formula, space group, system, theory, remark, result
MgAl2As2, "R-3m, No. 166", -, ML-HSE06 hybrid DFT, -, estimated band gap 0.21 eV
"amorphous SiO2/HfO2 with a mixed-oxide dipole layer (50% Nd, 50% Sc, 3.6×10¹⁴ cations/cm²)", -, -, ML-r2SCAN meta-GGA, a learned potential made the glass; this method failed a lab check; the HfO2 is largely crystalline, threshold voltage shift -0.381 V
bcc Ta, -, dilute Si impurity, ML-r2SCAN meta-GGA, -, solution energy relative to the elemental solute -0.68 eV
SrCd(SeO4)2, "I-42m, No. 121", -, ML-r2SCAN meta-GGA, -, effective hole mass 4.1 m_e
ordered ZnTe0.5Se0.5, "I-42d, No. 122", Tb_Zn center, ML-r2SCAN+rVV10 with HSE06 band edges, further charges may be stable; 4f levels left out, (+/0) thermodynamic transition level above the valence band edge 2.20 eV
BaMg4Sc, "I4/mmm, No. 139", -, ML-r2SCAN meta-GGA, -, compression modulus 29.7 GPa
KCuFeWO6, P21, "Cu and K on each other's sites, charge: 0", ML-r2SCAN+U, -, E_f (close antisite pair) 1.80 eV
KCd2GaTe4 (100) surface, "I-42m, No. 121", from the bulk band edges, ML-HSE06 hybrid DFT, -, valence band maximum below the vacuum level 5.74 eV
K2BaMnV2O8, "P-3m1, No. 164", -, ML-HSE06 hybrid DFT, -, estimated band gap 3.93 eV
KCuGeIr2S6, P-1, "Ir migration by the interstitial mechanism, charge: 1, path: the easiest", ML-r2SCAN on a learned potential's paths, -, migration barrier 1.13 eV
"GaAs1−xSbx (x = 0.75)/In0.125Al0.6875Ga0.1875Sb heterostructure, (110) orientation, at the in-plane lattice constant of GaSb", -, -, ML-HSE06 + SOC, this method failed a lab check, valence band offset E_v(first layer) − E_v(second layer) 0.16 eV
TiHf4Ni15, P4/mmm, -, ML-r2SCAN meta-GGA, -, Drude plasma frequency 2.41 eV
film of BaMg2As2(0001) (P-3m1) on Lu2SiO5(10-1) (C2/c), -, -, ML-r2SCAN+rVV10 with HSE06 band edges, -, valence band offset E_v(film) − E_v(substrate) 3.92 eV
Sc5HfCu6, Cmmm, -, ML-r2SCAN meta-GGA, -, E_form -0.24 eV/atom
NbAlGaPd6Se2 (013) surface, "Amm2, No. 38", -, ML-RPBE, -, N adsorption energy (RPBE) -0.09 eV
Ba2Mg12Si7, "P-6, No. 174", -, ML-HSE06 hybrid DFT, -, estimated band gap 0.12 eV
Ta3Al3Zn3MoO17, "P21, No. 4", -, ML-r2SCAN+U, -, electron effective mass m* 6.6 m_e
Mn2O(PO4)2, Pnma, -, ML-r2SCAN meta-GGA, -, E_form -2.11 eV/atom
KLaF4 (301) surface, "Pnma, No. 62", -, ML-r2SCAN meta-GGA, -, valence band maximum below the vacuum level 7.90 eV
YRh4Si6, I-42m, -, ML-r2SCAN meta-GGA, -, G-modulus 78 GPa
La4IrAsTe2, "Im-3, No. 204", -, ML-r2SCAN meta-GGA, -, electron-phonon resistivity at 300 K 130 micro-ohm cm
ordered Zr0.8Hf0.2Ru, "Pm, No. 6", -, ML-r2SCAN meta-GGA, -, compression modulus 192 GPa
SrZn9B2Se9S6, "Cmc21, No. 36", -, ML-r2SCAN+rVV10, -, electron effective mass m* 0.44 m_e
RhIr3Sb4Se4, "R3, No. 146", -, ML-r2SCAN meta-GGA, -, electron effective mass m* 1.43 m_e
La2Mg2Mo6SeS10, "C2/m, No. 12", -, ML-r2SCAN+rVV10, -, compression modulus 92 GPa
KMgVO4, R-3, -, ML-r2SCAN and r2SCAN+rVV10, -, optical dielectric constant 2.81
InSb(110) (F-43m) on a BaSnF6(01-12) (R-3) substrate, -, -, ML-r2SCAN+rVV10, this method failed a lab check, W_sep 0.30 J/m²
C6H11Cl13O2Zn6, "C2, No. 5", -, ML-r2SCAN+rVV10, -, effective hole mass 11.2 m_e
Pm-3m TaIr3(100) on C2/c ZrMo2O8(20-1), -, -, ML-r2SCAN+rVV10, this method failed a lab check, W_sep 2.57 J/m²
film of BaTiO3(110) (P4mm) on LiNbO2(0001) (P63/mmc), -, -, ML-r2SCAN+rVV10 with HSE06 band edges, -, valence band offset E_v(film) − E_v(substrate) -3.36 eV
"Si(110)/PdAs2 interface, with S segregated at the interface", -, -, ML-r2SCAN with HSE06 band edges, this method failed a lab check, n-type SBH 0.45 eV
I4/mmm TiH2(112) on P-3m1 Ba5Nb4O15(0001), -, -, ML-r2SCAN+rVV10, this method failed a lab check, W_sep 1.27 J/m²